Machine-learned estimates follow: all values approximate what the named method would give, and none is a calculation or measurement. Some random noise has been added.

The defect-pair binding energy (all species neutral, positive for attraction) obtained with ML-predicted HSE06 for a defect pair in GaAs (F-43m) with one Br atom in place of a host As atom next to a vacant As site is about 1.67 eV.
[ML-predicted HSE06] The defect-pair binding energy for F at an interstitial site directly beside Ag at an interstitial site in zinc-blende GaP (remark: all defects neutral) is about 1.7 eV.
Turning to Tl(0001) on B-ended aluminium diboride-type TaB2(0001) with an amount of S equivalent to 0.86 ML between them (remark: not checked against measurements), the ML-predicted r2SCAN interfacial work of separation amounts to about 0.2 J/m².
Next is germanium with Cr at a site normally held by Ge sitting right next to Ni at an interstitial site, where ML-predicted HSE06 puts the defect-pair binding energy (all species neutral, positive for attraction) at about 1.3 eV.
We report the ML-predicted r2SCAN work of separation after relaxation for a film of Sn(100) on ZrN(001) (rock salt structure) with H at 1.25 monolayer coverage at the interface (remark: not checked against measurements) as about 0.3 J/m2.
The ML-predicted HSE06 data give the pairwise binding energy for polar orthorhombic HfO2 with one Ag atom in an interstitial position sitting right next to the Ni_Hf substitutional defect (remark: all defects neutral) as 6.8 eV.
Turning to the vanadium interstitial bound to a complex of one vacancy and three N on adjoining lattice sites in Ge (Fd-3m), the ML-predicted HSE06 capture energy (drop in energy on adding one neutral interstitial to the neutral cluster) amounts to 3.5 eV.
The predicted interfacial segregation energy (energy at the preferred interface site, taking the semiconductor interior as zero) for substitutional Si at the interface that Ge(110) forms with ZrPt3 (remark: an idealized interface), using ML-predicted r2SCAN, is -0.6 eV.
